Rough figures, taken from calculations and perturbed at random.

The entry for Pbcn CaB$_{2}$O$_{4}$ (101) deposited on Fm-3m SrSe (100) records the approximate r²SCAN+rVV10 with HSE06 band edges conduction offset (film less substrate) as about 0.60 eV.
Using approximate r²SCAN+rVV10 with HSE06 band edges, we find that the conduction offset (film less substrate) for Pca2$_{1}$ HfO$_{2}$ (110) deposited on R-3m KHoS$_{2}$ (10-14) (remark: 4f levels left out) is about 0.74 eV.
If approximate r²SCAN+rVV10 with HSE06 band edges is used for F-43m ZnTe (110) deposited on Fm-3m CaF$_{2}$ (110), the resulting conduction offset (film less substrate) is -2.15 eV.
Density functional theory with approximate r²SCAN+rVV10 with HSE06 band edges puts the conduction offset (film less substrate) for Fm-3m BaF2(111) on Pm-3m SrTiO3(110) at about 2.42 eV.
Approximate r²SCAN+rVV10 with HSE06 band edges conduction offset (film less substrate) for Pmc21 AlGaN2(100) [wurtzite (11-20)] on R-3m CdCN2(01-12): 0.92 eV.
The predicted conduction offset (film less substrate) for Pnma Sr$_{2}$Si (100) deposited on 4H SiC (10-10), using approximate r²SCAN+rVV10 with HSE06 band edges, is about -0.78 eV.
With the approximate r²SCAN+rVV10 with HSE06 band edges functional, the conduction offset (film less substrate) for P2$_{1}$/c Ba$_{2}$TiO$_{4}$ (10-1) deposited on P2$_{1}$/m ZrSe$_{3}$ (001) works out to 4.28 eV.
For the conduction offset (film less substrate) of I4$_{1}$/a SrWO$_{4}$ (001) deposited on P4/nmm BiOF (001), approximate r²SCAN+rVV10 with HSE06 band edges yields about 1.17 eV.
For Pnma Sb$_{2}$S$_{3}$ (101) deposited on I4/m Ga$_{2}$Te$_{5}$ (101), we find the approximate r²SCAN+rVV10 with HSE06 band edges conduction offset (film less substrate) to be -0.98 eV.
